Surrogate-model predictions

compound & functional & remark & ideal work of separation (W_sep) [J/m²] \\
\hline
Ta₅Si₃(211) (I4/mcm) on top of Ta₂Ni(101) (I4/mcm) & ML-estimated r2SCAN+rVV10 & - & 4.62 \\
Nb₃S₄(10-10) (P6₃/m) on top of NbP(101) (I4₁md) & ML-estimated r2SCAN+rVV10 & - & 1.78 \\
P-6m2 InSe(0001) on I-42d SiO2(001) & ML-estimated r2SCAN+rVV10 & - & 0.49 \\
Fm-3m Al(110) on Fm-3m MgSe(100) & ML-estimated r2SCAN+rVV10 & this method failed a lab check: work of separation & 0.51 \\
Fm-3m Yb(100) on P63/mmc BN(0001) & ML-estimated r2SCAN+rVV10 & this method failed a lab check: work of separation & 0.62 \\
Immm Ti3B4(001) on P4/mmm TaRu(111) & ML-estimated r2SCAN+rVV10 & - & 4.16 \\
RbTmS₂(10-11) (R-3m) on top of AlGaN₂(110) (Pmc2₁) [wurtzite (10-10)] & ML-estimated r2SCAN+rVV10 & - & 0.87 \\
BaMoO₄(101) (I4₁/a) on top of GeS(001) (Pnma) & ML-estimated r2SCAN+rVV10 & - & 0.33 \\
SnO₂(101) (P4₂/mnm) on top of SiS₂(100) (Ibam) & ML-estimated r2SCAN+rVV10 & - & 0.26 \\
Na₂O(111) (Fm-3m) on top of PbTi₃O₇(001) (P2₁/m) & ML-estimated r2SCAN+rVV10 & - & 2.03 \\
Ag(100) (Fm-3m) on top of Pd(100) (Fm-3m) & ML-estimated r2SCAN+rVV10 & - & 3.06 \\
NbRh₃(100) (Pm-3m) on top of TaB(111) (Cmcm) & ML-estimated r2SCAN+rVV10 & - & 5.39 \\
Im-3m K(100) on Pm-3m YMg(100) & ML-estimated r2SCAN+rVV10 & - & 0.57 \\
Sr₂NBr(10-14) (R-3m) on top of SiO₂(100) (P4₁2₁2) & ML-estimated r2SCAN+rVV10 & - & 2.18 \\
YB₄(100) (P4/mbm) on top of Ti₂Se(010) (Pnnm) & ML-estimated r2SCAN+rVV10 & - & 2.29 \\
YMg(110) (Pm-3m) on top of ZnSe(110) (F-43m) & ML-estimated r2SCAN+rVV10 & this method failed a lab check: work of separation & 1.83 \\
NbAs₂(20-1) (C2/m) on top of NiSi(001) (Pnma) & ML-estimated r2SCAN+rVV10 & - & 2.25 \\
MgB₂(10-10) (P6/mmm) on top of InN(0001)A (P6₃mc) & ML-estimated r2SCAN+rVV10 & this method failed a lab check: work of separation & 3.17 \\
MgB₂(10-10) (P6/mmm) on top of PdSe₂(001) (Pbca) & ML-estimated r2SCAN+rVV10 & this method failed a lab check: work of separation & 1.64 \\
Cmcm SrSn(010) on P4/mbm Mo3B2(100) & ML-estimated r2SCAN+rVV10 & - & 1.9 \\
Al(100) (Fm-3m) on top of KMgF₃(100) (Pm-3m) & ML-estimated r2SCAN+rVV10 & this method failed a lab check: work of separation & 0.35 \\
NbSe₂(0001) (P6₃/mmc) on top of Ti₄O₅(101) (I4/m) & ML-estimated r2SCAN+rVV10 & - & 2.32 \\
Ta₂N(10-10) (P-31m) on top of Be(0001) (P6₃/mmc) & ML-estimated r2SCAN+rVV10 & - & 3.43 \\
B₆As(10-11) (R-3m) on top of CdSe(110) (F-43m) & ML-estimated r2SCAN+rVV10 & - & 1.46 \\